Estimated by a model fitted to DFT

ML-estimated DFT-HSE06 predicts that Cu on B's site next to W on B's site in h-BN (P63/mmc) (remark: shallow levels aren't counted) has an E(1+/2+) - E_VBM of 1.06 eV.